Estimates for ideal, clean interfaces

According to ML-estimated r2SCAN+rVV10, an AlN(10-10) (P6_3mc)/LuNbO4(110) (C2/c) stack has a work of separation of 2.05 J/m2. According to ML-estimated r2SCAN+rVV10, a Cu2ZnSnSe4(001) (I-4)/ZnSnP2(100) (I-42d) stack has a work of separation of 0.65 J/m2. At the ML-estimated r2SCAN+rVV10 level, P63/mmc V2GaC(0001) on P6/mmm LaCu2(10-10) shows a work of separation of 3.4 J/m2. According to ML-estimated r2SCAN+rVV10, a Ge2ON2(010) (Cmc2_1)/NdAlO3(0001) (R-3c) stack has a work of separation of 2.26 J/m2. At the ML-estimated r2SCAN+rVV10 level, a Gd2BiO2(103) (I4/mmm)/TiB2(0001) (P6/mmm) stack shows a work of separation of 3.07 J/m2. According to ML-estimated r2SCAN+rVV10, an Ag2BaSnSe4(010) (I222)/RbLuSe2(0001) (R-3m) stack has a work of separation of 0.33 J/m2. According to ML-estimated r2SCAN+rVV10, P63/mmc Zr3Al3C5(0001) on R-3m RbLuO2(10-14) (remark: this method failed a lab check: work of separation) has a work of separation of 0.87 J/m2. At the ML-estimated r2SCAN+rVV10 level, an Al(110) (Fm-3m)/ZrAl3(101) (I4/mmm) stack shows a work of separation of 2.37 J/m2. According to ML-estimated r2SCAN+rVV10, a MoSi2(101) (I4/mmm)/TaNi2(110) (I4/mmm) stack has a work of separation of 4.35 J/m2. At the ML-estimated r2SCAN+rVV10 level, a Nb5Si3(110) (I4/mcm)/MoO2(100) (P2_1/c) stack shows a work of separation of 2.88 J/m2. At the ML-estimated r2SCAN+rVV10 level, Cr(110) on top of TiSi(001) (remark: this method has passed no lab check, and failed one on pairs that react) shows a work of separation of 3.59 J/m2. At the ML-estimated r2SCAN+rVV10 level, a Pd(111) (Fm-3m)/CoGe(001) (C2/m) stack shows a work of separation of 3.54 J/m2. At the ML-estimated r2SCAN+rVV10 level, a TiSi(210) (Pnma)/In(001) (I4/mmm) stack shows a work of separation of 1.49 J/m2. According to ML-estimated r2SCAN+rVV10, a Nb5Si3(110) (I4/mcm)/BaMg2Bi2(0001) (P-3m1) stack (remark: this method failed a lab check: work of separation) has a work of separation of 1.93 J/m2. At the ML-estimated r2SCAN+rVV10 level, a LaMg3(110) (Fm-3m)/RuP2(010) (Pnnm) stack (remark: this method failed a lab check: work of separation) shows a work of separation of 2.59 J/m2. According to ML-estimated r2SCAN+rVV10, a Li(111) (Im-3m)/NbB(001) (Cmcm) stack has a work of separation of 2.42 J/m2.